Estimates, from a fitted model

For each compound: ML-estimated hardness [GPa]; ML-estimated thermal conductivity κ [W/(m K)]; ML-estimated Debye temperature Θ_D [K]; ML-estimated highest zone-center phonon frequency [cm-1]
PTiV = 10 19.9 576 455
HfZrTa (Im-3m) = 2.9 17.1 162 201
cubic Ti₀.₁Hf₀.₉C (Fm3̄m, No. 225) = 29 30.6 573 605
Fe₁₇Ge₃₁ = 5.9 5.2 422 289
LaB₅.₇C₀.₀₂₈₄N₀.₀₀₀₆ = 23 98 748 1207
Ta0.4V0.6C = 32 25.9 727 724
Fe8TaF3 = 6.6 8.5 359 436
AlMo₂ = 6.6 24.8 501 370
Ho₃Al₅O₁₂ = 15 9.3 638 873
MgGeP₂ (magnesium germanium phosphide) = 8 21.5 400 404
Ba2EuBiO6 = 6.6 2.63 322 672
N6H11SeSi = 1.2 1.88 352 3319
monoclinic PNbO₄ (C2/m, No. 12) = 7.8 3.60 448 1135
Nb₅SiB₂ = 19 36.4 559 592
Nd3Y2Fe3Si8 = 7.7 2.37 409 406
CrFeV = 6.4 16.3 507 333
CuLaS3Sr = 2.6 1.30 281 289
V2.2Mn0.8Si = 12 11.5 550 451
Ce₃Si₄Ge₂Mn₂Fe₄ = 6.7 3.22 362 411
Cr₂Nb₂N₃ = 14 20.3 600 631
ErGaO₃ = 12 7.0 486 694
Nd3Al5O12 = 15 8.3 631 855
SbTe = 0.75 1.05 172 159
Bi₂.₆₇Sb₀.₂₅Pb₀.₀₂Te₁.₀₁Se₁.₇₃S₀.₃₂ = 0.9 0.404 156 203